the monoclinic Ir2Y2Zn (1 1 -1) surface [C2/c] was studied in ML-r²SCAN, where its adsorption energy of O by r2SCAN equals -2.13 eV.